entry: Si₃Sb | ML-estimated heat of formation | 0.01 eV atom⁻¹

entry: Cr2GaSn | ML-estimated bulk modulus | 114 GPa

entry: Bi₁.₉Sb₀.₁Rh₃.₅S₂ | ML-estimated Debye θ | 200 K

entry: ZnSiSb₂ | ML-estimated band gap | 1.1 eV

entry: barium strontium tungsten oxide (Ba₂SrWO₆) | ML-estimated static dielectric constant | 23.6

entry: samarium aluminum cadmium sulfide (Sm₃AlCdS₇) | ML-estimated band gap | 3.0 eV

entry: sodium lithium scandium sulfide (Na₀.₆Li₀.₄ScS₂) | ML-estimated band gap | 3.9 eV

entry: intermetallic NbGa | ML-estimated Young's modulus | 218 gigapascals

entry: lead barium iron oxide (Pb₀.₀₄Ba₁.₉₆Fe₂O₅) | ML-estimated band gap | 2.2 eV

entry: AlSr₄N₃O | ML-estimated band gap | 1.8 eV

entry: Ca4As2O9 | ML-estimated heat of formation | -2.72 eV atom⁻¹

entry: potassium tin aluminum iodide (K₂Sn₀.₉₇Al₀.₁I₅.₉) | ML-estimated band gap | 1.2 eV

entry: ErRb₂GeAs₃ | ML-estimated refractive index | 3.0

entry: intermetallic ZnMo₃ | ML-estimated Debye θ | 590 K

entry: niobium selenide (NbSe₅) | ML-estimated thermal conductivity k | 3.9 W/(m K)

entry: tin indium telluride (Sn₀.₈₂In₀.₁₈Te) | ML-estimated Debye θ | 190 K